A fitted model's guesses for real and hypothetical materials.

At the ML-r²SCAN+rVV10 level, I4/mmm Sm2O2Te(102) on Pbcn CaB2O4(101) (remark: this method failed a lab check) shows a work of separation of 0.89 J/m^2.
According to ML-r²SCANh, BaGa2O3S (space group Imm2) has a static relative permittivity of 11.3.
At the ML-r²SCAN+rVV10 level, CaCl6NaY (space group P-31c, #163) shows a valence-band hole effective mass of 3.3 m_0.
According to ML-HSE06 + spin-orbit coupling, the InAs1−xPx (x = 0.25)/In0.25Al0.25Ga0.5As0.4375Sb0.5625 heterojunction on a (001) AlP0.5Sb0.5 substrate (remark: this method failed a lab check) has a conduction-band edge of In0.25Al0.25Ga0.5As0.4375Sb0.5625 above that of InAs0.75P0.25 of 0.75 eV.
At the ML-r2SCAN meta-GGA level, Mg3La on 3C-SiC(001) shows an interface energy of 1.46 J/m^2.
According to ML-r2SCAN meta-GGA, the Ca2O8Ru3(31-2) surface (space group C2/m, #12) (from the bulk band edges) has a VBM depth below vacuum of 4.86 eV.
At the ML-r²SCAN+rVV10 level, bilayer AuNbS4 (remark: this method failed a lab check) shows a work of separation of 0.306 J/m^2.
At the ML-r2SCAN meta-GGA level, calcium vanadate fluorapatite (Ca5V3O12F) shows a static relative permittivity of 11.0.